Estimates, from a fitted model

# ML-estimated heat of formation [eV/atom]; ML-estimated bulk modulus [gigapascals]; ML-estimated Debye temperature Θ_D [kelvin]; ML-estimated thermal conductivity [W/(cm K)]; ML-estimated linear thermal expansion coefficient [10⁻⁶/K]
Li2Re3S6 -0.80 74 258 0.036 12.8
Ag2GeO3 -1.0 79 231 0.012 8.9
Sr0.8Ca2.2CdO4 -2.8 113 468 0.034 12.9
Ca3Si4N2Cl16 -1.9 19.5 226 0.010 22.5
NaNbTeO6 -2.0 80 410 0.034 12.4
K2SnF6 -3.0 26.3 257 0.026 28.7
Si2Pt -0.44 171 361 0.30 9.8
O3Ge4 -1.2 39.9 308 0.032 13.7
IFeO (Pmmn) -1.1 34.5 209 0.044 17.8
Sr4PdO6 -2.5 112 398 0.021 12.6
orthorhombic Rb2CoO2 (Immm, #71) -1.4 33.0 205 0.016 23.2
CsLi4TaO5 -2.5 70 395 0.015 19.5
Cs2LiErF6 -3.6 35.1 242 0.011 33.0
orthorhombic Ag2Si2O5 (Ccc2, #37) -2.1 70 326 0.016 9.0
Cu0.96Ag0.04 0.01 139 334 3.1 16.3
hexagonal SiPd5 (P6/mmm, #191) -0.40 181 296 0.34 12.0
BrF5Rb2 -2.0 17.5 182 0.0063 46.7
LiTl3 -0.12 31.9 97.7 0.45 35.6
Y2AuCl9 -1.8 15.9 162 0.012 23.8
FeSb -0.08 84 315 0.056 15.3
CeLiF4 -4.0 75 382 0.027 15.2
Eu2MoO5 -3.0 116 353 0.028 10.6
CaC2(ON)2 -1.3 59 454 0.044 16.5
NbBi -0.08 92 225 0.048 9.9
Co4Pr3Bi4 -0.49 79 211 0.028 14.3
TiFe2Ge -0.46 197 569 0.20 9.4
Ba4Sm2Te7 -1.9 33.2 169 0.008 13.9
CaTe0.9Se0.1 -1.9 41.9 252 0.038 15.5
SrAl12O19 -3.5 212 856 0.077 7.4
NaCl0.99Br0.01 -2.1 25.1 312 0.054 40.3
IrS6Zr2 -1.3 45.0 254 0.13 10.1
AgGa2 -0.04 80 227 0.60 20.5